Surrogate-model predictions for real and hypothetical materials.

We ran ML-r2SCAN meta-GGA on Al₇Zn (I4/mmm) and found that its elastic anisotropy index Aᵁ is 0.06.

We ran ML-r2SCAN meta-GGA on SrTa4Ti2CuO16 (P1) (at 300 K) and found that its v_median of heat-carrying phonons is 2.7 km s⁻¹.

We ran ML-r2SCAN meta-GGA on Zn₄TeSe₂S (I4̄2m) and found that its θD (from mean phonon frequency) is 307 K.

We ran ML-r2SCAN meta-GGA on Ca₂Sc₂Al₂Zn₂NiRh (P2₁/m) and found that its cohesion energy is 3.7 eV/atom.

We ran ML-r2SCAN meta-GGA on CaNiPd₄ (P6̄m2) and found that its lowest plasma frequency ωp is 3.8 eV.

We ran ML-r2SCAN meta-GGA on Zr₆Ta₃Ti₃O₁₄ (Aem2) and found that its net spin moment is 0.00 μ_B/atom.

When BeAl2Si2O8 (C2/c) is calculated with ML-r²SCAN shifted to the HSE06 gap + SOC, the direct optical absorption coefficient α at λ = 589 nm is 0 per μm.

When a S-for-Ge substitution (SGe) in Mg₂SnGeP₄ (I4̄) is calculated with ML-HSE06 hybrid DFT (remark: further charges may be stable), the transition level ε(+/0) measured down from the CBM is 1.4 eV.